ML-r²SCAN predicts that MnCr3Si2As6Rh6 (No. 194) has a minimum unscreened ħω_p over polarizations of 1.94 eV. ML-r²SCAN predicts that Cu5CoY6 (No. 65) has a highest plasma frequency ω_p in any direction of 4.04 eV. ML-r²SCAN+rVV10 predicts that GaPdEr (No. 62) has a cohesive energy per atom of 4.99 eV/atom. ML-r²SCAN gives Lu3VRh3S7 (P-4) an Im ε_inter at ħω = 0.5 eV of 20.2. ML-r²SCAN+rVV10 gives La3Te2SeBr3 (No. 2) (for T = 300 K) a phonon thermal conductivity for a grain size of 100 nm of 1.09 W/(m·K). ML-HSE predicts that Mo2WSe2S4 (No. 156) has a refractive index of 3.32. ML-r²SCAN gives Ga2ZnSrGeAs5 (No. 121) a h⁺ polaron eff. mass of 0.58 m0. ML-r²SCAN+SOC predicts that ErH2Br (No. 166) has a spin-splitting coefficient α_VB of 0.0000 eV Å. ML-r²SCAN gives Ga5Ru2La (No. 71) (remark: probably metallic, and in good metals electrons carry most of the heat) a κ_ph,min of 0.700 W/(m·K). ML-r²SCAN gives a (10-10)-oriented Ni2Al surface (No. 194) a directionally averaged tensile surface stress of 2.46 N/m. ML-r²SCAN+rVV10 gives melt-quenched amorphous (HfO2)0.61(WO3)0.39 (remark: a learned potential made the glass) an average bond distance of 2.009 Å. ML-r²SCAN gives InZn6Pd5 (No. 10) a plasmonic quality factor −ε_1/ε_2 at 633 nm of 1.43. ML-r²SCAN predicts that ZnFe3Co8Ga4 (R-3m) has a cohesive energy per atom of 4.20 eV/atom. ML-r²SCAN shifted to the HSE06 gap gives LiLa2VO6 (C2) an E_onset (direct absorption, α = 1/μm) of 4.66 eV. ML-r²SCAN+rVV10 predicts that Ti6P5 (No. 12) has an electronic DOS g(E_F) of 0.561 per eV per atom. ML-r²SCAN predicts that Ga2In (No. 12) has a reflectivity for light of wavelength 450 nm of 85.2 %.